## Sr2ZnSiS5 (P21), at 300 K
ML-r²SCAN+rVV10 results
isochoric volumetric heat capacity: 1.6 MJ/(m³ K)

## NaUCr2O6 (P2_1/c, No. 14), calculated at 300 K
ML-r²SCAN+rVV10 results
isochoric volumetric heat capacity: 2.9 MJ/(m³ K)